Estimates for ideal, clean interfaces

estimated r2SCAN+rVV10 predicts that hexagonal Zr₅Ge₃ (101̄0) on top of cubic RuAl (110) has a work of separation of 4.02 J/m².